ML estimates (not calculations):

Calculations on the GaNiU (10-11) surface in P-31m, trigonal with ML-r2SCAN yield a work function of 3.23 eV.

Calculations on a-Al0.63La0.24Si0.13Ox with an ML model of a learned potential yield a density of 3.83 g/cm³.